Surrogate-model predictions (not first-principles results)

At the ML-r2SCAN+U level, LiGaAs2H3O8 (space group P1, no. 1) shows a hole effective mass of 7.8 m_e. According to ML-r2SCAN, Cs3MgBe2P3 (space group P63/mmc) has a hole effective mass of 0.89 m_e. At the ML-r2SCAN level, Ba2GeS4 (space group Pnma, no. 62) shows a hole effective mass of 1.08 m_e. According to ML-r2SCAN+rVV10, N12H22Br2 (space group R3m) has a hole effective mass of 9.0 m_e.